ML-r²SCAN predicts that HfNiSb [P-6m2] has an E<sub>form</sub> of -0.50 eV atom⁻¹.

ML-r²SCAN gives HfZr2Ru3 [P-3m1] an E<sub>form</sub> of -0.76 eV atom⁻¹.

ML-r2SCAN+rVV10 predicts that Zr<sub>3</sub>Tl<sub>10</sub>Bi<sub>11</sub> [Pnnm] has an E<sub>form</sub> of -0.13 eV atom⁻¹.

ML-r²SCAN gives MgAg<sub>6</sub>Ge [P4/mmm] an E<sub>form</sub> of 0.01 eV atom⁻¹.

ML-r²SCAN gives Mn<sub>4</sub>Rh<sub>2</sub>PdPt [I4/mmm] an E<sub>form</sub> of -0.53 eV atom⁻¹.

ML-r²SCAN predicts that CuAuO<sub>2</sub> [R-3m] has an E<sub>form</sub> of -0.44 eV atom⁻¹.

ML-r²SCAN predicts that K<sub>4</sub>(H<sub>3</sub>NbO<sub>4</sub>)(HSO<sub>4</sub>)<sub>2</sub>(SO<sub>4</sub>) [P-1] has an E<sub>form</sub> of -1.80 eV atom⁻¹.

ML-r2SCAN+rVV10 predicts that Zr<sub>6</sub>In<sub>5</sub>GaN<sub>14</sub> [P2<sub>1</sub>3] has an E<sub>form</sub> of -0.98 eV atom⁻¹.